Surrogate-model predictions

According to estimated HSE06, an Al-on-Zr substitution neighboring a Hf monovacancy in ordered Hf0.5Zr0.5O2 in Pc (modeled as an ordered alloy) has a binding energy of the complex for (Al_Zr–V_Hf)⁻³ formed from Al_Zr⁻¹ + V_Hf⁻² (> 0 is attractive) of 0.49 eV.
According to surrogate HSE06, a Ca-on-Zr substitution neighboring a K interstitial in baddeleyite (ZrO2) has a binding energy of the complex for (Ca_Zr–K_i)⁺¹ formed from Ca_Zr⁰ + K_i⁺¹ (> 0 is attractive) of 0.42 eV.
At the ML-estimated HSE06 level, a Ca-on-Ga substitution neighboring a K interstitial in wurtzite GaN shows a binding energy of the complex for neutral pair from neutral constituents (> 0 is attractive) of 3.35 eV.
According to ML-estimated HSE06, Mo on Al's site next to interstitial Li in wurtzite AlN in P63mc has a binding energy of the complex for (Mo_Al–Li_i)⁻² formed from Mo_Al⁻¹ + Li_i⁻¹ (> 0 is attractive) of 1.9 eV.